Cd$_2$TeSe [#115], Li incorporated on the Cd sublattice by an ML model of the study of a defect (r2SCAN+rVV10, against HSE06's band edges, with one trapped carrier's self-interaction removed) (remark: further charges may be stable) => defect formation enthalpy at mid-gap E$_F$ under the growth conditions most favourable to the defect 0.39 eV
AlCaBa$_2$P$_3$(11$\bar{2}$0) slab [#160] by ML-r²SCAN => ionization potential (IP) 3.17 eV
amorphous SiO$_2$/HfO$_2$ with a mixed-oxide dipole layer (75% Tl, 25% Pm) by ML-r²SCAN (remark: a learned potential made the glass; this method failed a lab check; the HfO2 is largely crystalline) => ΔV$_{th}$ -1.035 V
AuNpP$_2$O$_8$ [#2], O$_\text{i}$ migration, ion charge: -2, path: the easiest by ML-HSE06 on a learned potential's paths => activation barrier for hopping 0.79 eV